Surrogate-model predictions

{"formula": "HfO2", "sg": "Pca21", "case": "Sr on Hf's site next to interstitial Be", "xc": "ML-HSE06", "remark": "shallow levels aren't counted", "transition level ε(3+/2+) measured from the VBM [eV]": 0.37}
{"formula": "3C-CSi", "case": "Li_i-O_C complex", "xc": "ML-HSE06", "remark": "shallow levels aren't counted", "transition level ε(3+/2+) measured from the VBM [eV]": 1.05}
{"formula": "alpha-Al2O3", "sg": "R-3c", "case": "Hf_Al-Ca_Al complex", "xc": "surrogate HSE06", "remark": "shallow levels aren't counted", "transition level ε(+/0) measured from the VBM [eV]": 0.67}